Machine-learning estimates, not calculations

surrogate HSE06 run on monoclinic hafnium oxide (P2₁/c), P–Sc complex (P_O–Sc_Hf) finished: complex binding energy for neutral pair from neutral constituents (positive if bound) = 2.63 eV